Estimated by a model fitted to DFT

Task: estimate the ML-predicted r2SCAN+rVV10 result for L21 Co₂FeAl(110) grown on tetragonal Zr₅Te₄(100).
Answer: separation work 1.39 J/m2

Task: estimate the ML-predicted r2SCAN+rVV10 result for cubic NaCl(110) grown on tetragonal ZnGeAs₂(110).
Answer: separation work 0.55 J/m2